Predictions of a model fitted to DFT for real and hypothetical materials (not simulated directly)

Q: What does ML-DD-RSH-CAM give for a P-on-Se substitution (P_Se) in B2Ba3Se6 (C2/m) (remark: further charges may be stable)?
A: The donor level (1+/0) above Ev is 1.25 eV.

Task: estimate the ML-hybrid DFT (HSE06) result for Cs2HIO (P2_1/m).
Answer: predicted electronic band gap 4.79 eV

Q: What does ML-DFT (r2SCAN) give for the (110) facet of Ga3InPSb3 (Pmn2_1)?
A: The γ_surf is 0.49 J m-2.

Task: estimate the ML-DFT (r2SCAN) result for a dilute Ba impurity in Ag.
Answer: solution energy E_sol (elemental solute reference) 1.05 eV

Task: estimate the ML-DFT (r2SCAN) result for Ba14Ca8In16PdSn21 (P-6).
Answer: predicted electronic band gap 0.00 eV

Q: What does ML-r2SCAN+rVV10, quasi-harmonic to first order give for AgScSe2 (P-3m1)?
A: The average linear CTE at room temperature (r2SCAN) is 17.6 10⁻⁶/K.

Q: What does ML-r2SCAN+rVV10 give for C4H10ZnSe2Br4 (P1)?
A: The predicted electronic band gap is 3.42 eV.

Task: estimate the ML-DFT (r2SCAN) result for the (10-1) surface of MgScN2 (P2/c) (from the bulk band edges).
Answer: VBM depth below vacuum 3.86 eV